Machine-learning estimates, not calculations

{"compound": "HfTe2(0001) on a TaS2(0001) substrate", "method": "surrogate r2SCAN+rVV10", "work of separation [J m⁻²]": 0.4}
{"compound": "P63mc MgTe(10-10) on P63/mmc SrAgP(10-12)", "method": "surrogate r2SCAN+rVV10", "work of separation [J m⁻²]": 0.8}
{"compound": "TaSe3(001) on a ZnSnF6(01-12) substrate", "method": "surrogate r2SCAN+rVV10", "remark": "this method failed a lab check: work of separation", "work of separation [J m⁻²]": 0.2}
{"compound": "ScGe(001) on a PtIn2(110) substrate", "method": "surrogate r2SCAN+rVV10", "work of separation [J m⁻²]": 1.8}